Machine-learning estimates, not calculations

formula, space group, system, theory, result
InGaZnO4, P2/m, "La_Ga-Si_Ga pair, an ordered alloy", ML-HSE06, binding energy (positive if they attract) (Fermi level at the valence band's top) 0.01 eV
wurtzite GaN, -, substitutional Ta on the Ga sublattice paired with Ti substituting for Ga, ML-estimated HSE06, binding energy for E_F pinned at the conduction band's bottom 0.46 eV
θ-Al2O3, C2/m, Ga occupying one Al site and C occupying one O site on neighbouring sites, ML-HSE06, charge-conserving binding energy for C_O(-2) + Ga_Al(0) → C_O–Ga_Al(-2) 0.53 eV
monoclinic HfO2, -, Ba occupying one Hf site immediately neighbouring substitutional Na on the Hf site, ML-estimated HSE06, binding energy (positive if they attract) (Ba_Hf(0) + Na_Hf(-1) → Ba_Hf–Na_Hf(-1)) 1.96 eV
silicon, -, substitutional Ag on the Si sublattice next to Ag at a Si site, ML-HSE06, binding energy evaluated at mid-gap 1.71 eV
4H-SiC, -, Ag on the Si sublattice immediately neighbouring an interstitial Ni atom, ML-predicted HSE06, fixed-charge binding energy (q = 0) 1.68 eV
α-quartz SiO2, -, Se on O's site next to interstitial H, estimated HSE06, binding energy at E_F = the valence band's top -1.21 eV
HfZrO4, Pc, "N_O substitution paired with Y at a Zr site, an ordered alloy", ML-estimated HSE06, binding energy at E_F = mid-gap -0.38 eV